The numbers that follow are not calculations or measurements: all are machine-learned estimates of what the specified method would give. Some random noise has been added.

For the interfacial dopant segregation energy of the YAu (relaxed from COD 1510318)/Si(110) heterointerface hosting the Se_Si substitutional defect (remark: an idealized interface), estimated r2SCAN yields -2.54 eV.
In estimated r2SCAN, the segregation energy (energy change on moving the dopant from inside the semiconductor to its most stable interface site) associated with B on the Ge sublattice at the plane of contact between Ni3Si and Ge(111) (remark: an idealized interface) is -0.23 eV.
With the estimated HSE06 functional, the defect-defect binding energy for Bi substituting for C immediately neighbouring the Ca-on-Si substitution in 4H-SiC (remark: all defects neutral) works out to 3.0 eV.
Question: For the Tl(0001)/sinoite-type Si2N2O(110) boundary decorated with 1.4e15 atoms/cm² of S (remark: not checked against measurements), what is the film-substrate work of separation (including relaxation, with the impurity remaining on the surface where it is more stable) in estimated r2SCAN? Answer: about 0.85 J/m².
The overall binding energy for the B2Mg2V cluster in Ge (Fd-3m) (remark: all defects neutral), according to estimated HSE06, is 1.5 eV.
Estimated HSE06 predicts the pair dissociation energy (energy needed to split the neutral pair into isolated neutral defects) for H substituting for O paired with the In-on-Hf substitution at nearest-neighbour distance in Hf0.5Zr0.5O2 in hafnia's polar orthorhombic form, with Hf and Zr in alternate (001) planes to be 0.9 eV.
Estimated HSE06 incremental binding energy (separate cluster and interstitial minus the combined complex, all neutral) for interstitial Ni held at a single CV defect in Ge (Fd-3m): about 3.7 eV.
The short answer is that the estimated r2SCAN+rVV10 work of separation (relaxed separated slabs minus the joined interface, per unit area, with the impurity on its preferred side) for antifluorite-type Li2O(110) covered first with 4.5e14 atoms/cm² of Cl and then with NiAl(110) (remark: this method failed a lab check: a work of adhesion's change between two substrates) is about 0.5 J/m2.
Property: energy of segregation (dopant at the optimal interface site minus dopant in the semiconductor); system: an interstitial Sc atom at the interface between Y2In and Si(111) (remark: an idealized interface); estimated r2SCAN value: about -0.9 eV.
